Learned estimates of DFT results for real and hypothetical materials:

We ran ML-r²SCAN+rVV10 on hexagonal Si3N4(11-20) on top of cubic BaSnO3(100) (remark: this method failed a lab check) and found that its separation work is 2.50 J m⁻².

We ran ML-DFT-r2SCAN on Ca2AuIrGa [No. 44] and found that its B0 is 80 GPa.

We ran ML-DFT-r2SCAN on a-Co–Hf–B (75 at.% Co, 14 at.% Hf and 11 at.% B) (remark: a learned potential made the glass) and found that its material density is 10.08 g/cm³.

When TaMoAlB2 [No. 63] is calculated with ML-DFT-r2SCAN, the G is 164 GPa.

When a (001) slab of LaAl6SbSe12 [No. 11] is calculated with ML-RPBE, the E_ads of CO (RPBE) is -0.20 eV.

When Ni substituting for Al in Al2S3 [No. 169] (in the growth environment that most promotes this defect) is calculated with ML-r²SCAN with HSE06 band edges (remark: further charges may be stable), the defect formation energy at mid-gap is 0.48 eV.

When ordered Al3AgTe1.5S0.5P2 [No. 186] is calculated with ML-r²SCANh, the εs is 9.2.

We ran ML-DFT-r2SCAN on a neutral Th vacancy in Th2GaFe6Hg4 [P63/mmc] (Th-rich) and found that its E_f is 3.34 eV.

When Mg substituting for Cu in Cu2O [No. 224] is calculated with ML-DFT-r2SCAN (remark: further charges may be stable), the transition level ε(0/+1) measured from the VBM is 1.63 eV.

We ran ML-r²SCAN+rVV10 with HSE06 band edges on Fd-3m LaRh2(111) on P4/nmm SmSF(001) (remark: this method failed a lab check; 4f levels left out) and found that its n-type Schottky barrier height is -0.23 eV.

We ran ML-DFT-r2SCAN on Mg4Pd5In [No. 123] and found that its B0 is 108 GPa.

When an amorphous SiO2/HfO2 gate stack with 75% Sr–25% Al oxide dipole layer is calculated with ML-DFT-r2SCAN (remark: a learned potential made the glass; this method failed a lab check; the HfO2 is largely crystalline), the threshold voltage shift is -0.889 V.